ZnS(0001)B [P63mc] [4H polytype] covered by BaCu4S3(010) [Cmcm] | ML-r2SCAN+rVV10 with HSE06 band edges | valence offset (film less substrate): 2.0 eV
FeSe2(010) [Pnnm] covered by GeSe(001) [Pnma] | ML-r2SCAN+rVV10 with HSE06 band edges | valence offset (film less substrate): 0.2 eV
Fm-3m CdO(100) on P-3m1 CaI2(0001) | ML-r2SCAN+rVV10 with HSE06 band edges | valence offset (film less substrate): 1.7 eV
AlGaAs2(100) [P-4m2] [zincblende (110)] covered by KErS2(10-11) [R-3m] | ML-r2SCAN+rVV10 with HSE06 band edges (remark: 4f levels left out) | valence offset (film less substrate): -1.3 eV
RbNdO2(0001) [R-3m] covered by Cu2MgSiS4(110) [Pmn21] | ML-r2SCAN+rVV10 with HSE06 band edges (remark: 4f levels left out) | valence offset (film less substrate): -2.2 eV
SnTe(100) [Fm-3m] covered by InSiTe3(0001) [P-31m], coincidence cell 2 | ML-r2SCAN+rVV10 with HSE06 band edges | valence offset (film less substrate): -1.1 eV
TiS2(0001) [P-3m1] covered by Sc2O3(100) [Ia-3] | ML-r2SCAN+rVV10 with HSE06 band edges | valence offset (film less substrate): -1.8 eV
F-43m ZnTe(110) on P-3m1 MgCl2(0001) | ML-r2SCAN+rVV10 with HSE06 band edges | valence offset (film less substrate): 3.6 eV
K3OI(100) [Pm-3m] covered by LiOH(001) [P4/nmm] | ML-r2SCAN+rVV10 with HSE06 band edges | valence offset (film less substrate): -2.9 eV
I41/a CaMoO4(001) on Fm-3m MgS(100) | ML-r2SCAN+rVV10 with HSE06 band edges | valence offset (film less substrate): -2.8 eV
MgTa2O6(100) [P42/mnm] covered by LiF(100) [Fm-3m] | ML-r2SCAN+rVV10 with HSE06 band edges | valence offset (film less substrate): -2.2 eV
Na2S(110) [Fm-3m] covered by AlAs(110) [F-43m] | ML-r2SCAN+rVV10 with HSE06 band edges | valence offset (film less substrate): 2.0 eV
ZnS(110) [F-43m] covered by GaAs(110) [F-43m] | ML-r2SCAN+rVV10 with HSE06 band edges | valence offset (film less substrate): 1.6 eV
P4/nmm BaHBr(001) on P-3m1 Nd2O2Se(01-11) | ML-r2SCAN+rVV10 with HSE06 band edges (remark: 4f levels left out) | valence offset (film less substrate): -0.9 eV
AlInN2(010) [Pmc21] [wurtzite (10-10)] covered by Ba2TiSi2O8(100) [P4bm] | ML-r2SCAN+rVV10 with HSE06 band edges | valence offset (film less substrate): -2.4 eV
BaTiO3(110) [P4mm] covered by Cu3VSe4(110) [P-43m] | ML-r2SCAN+rVV10 with HSE06 band edges | valence offset (film less substrate): 2.3 eV